Estimated by a model fitted to DFT

surrogate HSE06 hybrid DFT gives a substitutional Ge dopant neighboring vanadium at an interstitial site in cubic diamond (C) a binding energy (positive if they attract) (Ge_C(0) + vanadium_i(-1) → Ge_C–vanadium_i(-1)) of 1.24 eV.
ML-HSE06 predicts that the Ta_Hf-Mn_i complex in polar orthorhombic HfO2 in Pca21 has a binding energy of the pair in charge state -2 of 0.73 eV.
ML-estimated HSE06 predicts that As substituting Be and migrating via a Be vacancy with charge -1 in BeO (wurtzite) has a kinetic barrier to long-range diffusion of 2.42 eV.
ML-estimated HSE06 predicts that a nearest-neighbor pair of yttrium in place of one molybdenum atom and a Re_Mo substitution in bulk 2H-MoS2 has a binding energy of the pair in charge state 0 of 0.53 eV.
surrogate HSE06 gives Zr on the Si sublattice adjacent to C occupying one Si site in beta-Si3N4 in P63/m a binding energy, neutral complex from neutral partners of 0.73 eV.
ML-predicted HSE06 predicts that Ge on the Ga sublattice immediately neighbouring a single K interstitial in wurtzite GaN has a binding energy (Fermi level at the conduction band's bottom) of -0.34 eV.
ML-estimated HSE06 gives Lu on Al's site next to Mo on Al's site in wurtzite AlN (remark: shallow levels aren't counted) a transition level above valence band (0/-1) of 4.53 eV.
ML-HSE06 predicts that interstitial Be paired with an extra, interstitial Cu atom in CaF2 in Fm-3m (remark: shallow levels aren't counted) has a ε(+1/-1) referenced to the valence band edge of 8.02 eV.
surrogate HSE06 gives a single B atom replacing In directly beside Mn substituting for In in zinc-blende InP in F-43m (remark: shallow levels aren't counted) a ε(0/-1) − E_V of 0.51 eV.
ML-HSE06 gives Be occupying one Y site next to a single Mo atom replacing Y in cubic Y2O3 in Ia-3 (remark: shallow levels aren't counted) a charge transition level (+3/+2) below the conduction band minimum of 5.18 eV.
estimated HSE06 gives the In_Ge-Y_Ge pair in rutile GeO2 (remark: shallow levels aren't counted) an energy of the 0/-1 transition above the valence band top of 0.72 eV.
ML-estimated HSE06 predicts that the Ti_Al-N_i pair in zinc-blende AlAs in F-43m (remark: shallow levels aren't counted) has a +1/0 thermodynamic level (from VBM) of 0.26 eV.
ML-HSE06 hybrid DFT gives F at an interstitial site complexed with vanadium at an interstitial site in Ge-I an association energy (F_i′ + vanadium_i^• -> (F_i–vanadium_i)^×, energy released on pairing) of 0.77 eV.
ML-estimated HSE06 predicts that a F atom occupying an O site paired with an extra, interstitial Cr atom in HfZrO4 in Pc (an ordered alloy) (remark: shallow levels aren't counted) has a E(+1/0) − E_VBM of 4.61 eV.
ML-r2SCAN predicts that Cr interstitial [+4] in LaAlO3 (rhombohedral) has a rate-limiting migration barrier of 2.35 eV.
ML-predicted HSE06 predicts that an extra Li atom between lattice sites directly beside Be at a site normally held by Sr in tetragonal SrTiO3 has a pair binding energy for a Fermi level at the conduction band's bottom of 0.48 eV.
ML-HSE06 predicts that a complex of a substitutional Ge impurity and vanadium at an interstitial site in Si (remark: shallow levels aren't counted) has a (+/2+) double donor level above the valence band of 0.38 eV.
ML-estimated r2SCAN predicts that interstitial Ta atoms in charge state +2 in ZrSiO4 (zircon-type) has a migration barrier of 0.53 eV.
estimated HSE06 predicts that the La_Zr-S_O complex in monoclinic ZrO2 (remark: shallow levels aren't counted) has a thermodynamic +5/+3 level above the valence band of 1.16 eV.
ML-HSE06 predicts that Cu on W's site next to P on Se's site in 2H-WSe2 has a fixed-charge binding energy for Cu_W(-2) + P_Se(-1) → Cu_W–P_Se(-3) of -0.66 eV.
ML-HSE06 predicts that Y occupying one B site paired with one C atom in place of a host B atom at nearest-neighbour distance in bulk hexagonal BN (remark: shallow levels aren't counted) has a transition level for +2/+1 relative to the VBM of 0.09 eV.
estimated HSE gives Cl in an interstitial position adjacent to vanadium incorporated on the C sublattice in 3C-silicon carbide in F-43m a binding energy (positive if they attract) (Fermi level at the conduction band's bottom) of 1.02 eV.
ML-predicted HSE06 gives a nearest-neighbor pair of substitutional Si on the As sublattice and P in place of one As atom in cubic BAs in F-43m a binding energy at E_F = mid-gap of -0.05 eV.
ML-HSE06 predicts that the Ge-on-Si substitution paired with substitutional Y on the Si site at nearest-neighbour distance in quartz (SiO2) in P3221 (remark: shallow levels aren't counted) has a thermodynamic charge transition level (+2/+1) from the valence band of 0.15 eV.